compound  method  remark  valence band discontinuity ΔEv (positive if higher in the first layer) [eV]
PbTi0.25Hf0.75O3/KSb0.75Nb0.25O3 heterojunction on KTaO3(001)  an ML model of a dielectric-dependent hybrid + spin-orbit coupling  this method failed a lab check  1.37